Q: What does ML-r2SCAN+rVV10 give for monoclinic Sn2AsSe4 (Cc)?
A: The elastic stiffness C12 is 16 GPa.

Task: estimate the ML-DFT (r2SCAN) result for tetragonal Mg7ZrCr2 intermetallic (I4/mmm).
Answer: elastic stiffness C12 15 GPa

Q: What does ML-r2SCAN+U give for CoCrV4O12 (P1)?
A: The elastic stiffness C12 is 51 GPa.

Task: estimate the ML-DFT (r2SCAN) result for Sr16Li7Ga8HgS40 (P3m1).
Answer: elastic stiffness C12 29 GPa